# Properties predicted by machine learning for real and hypothetical materials (not first-principles results)

ML-r2SCAN with HSE06 band edges run on Nb₂AlC/Si(001) Schottky contact, with interfacial Ir (remark: this method failed a lab check) finished: p-type SBH = 0.70 eV
ML-r2SCAN with HSE06 band edges run on HfNi₂Ga/6H-SiC(0001) Schottky contact (remark: this method failed a lab check) finished: p-type SBH = 2.02 eV
ML-r2SCAN with HSE06 band edges run on W/diamond(111) Schottky contact (remark: this method failed a lab check) finished: p-type SBH = 1.04 eV
ML-r2SCAN with HSE06 band edges run on Mo₂S₃/3C-SiC(001) Schottky contact (remark: this method failed a lab check) finished: p-type SBH = 1.98 eV
ML-r2SCAN with HSE06 band edges run on TiSi₂/F-terminated diamond(001) Schottky contact (remark: this method failed a lab check) finished: p-type SBH = 4.29 eV
ML-r2SCAN with HSE06 band edges run on CuAl₂/Ge(111) Schottky contact (remark: this method failed a lab check) finished: p-type SBH = 0.03 eV
ML-r2SCAN with HSE06 band edges run on TiRh₃/AlGaAs₂(110) Schottky contact (remark: this method failed a lab check) finished: p-type SBH = 0.87 eV
ML-r2SCAN with HSE06 band edges run on ZrNi/Ge(001) Schottky contact (remark: this method failed a lab check) finished: p-type SBH = 0.22 eV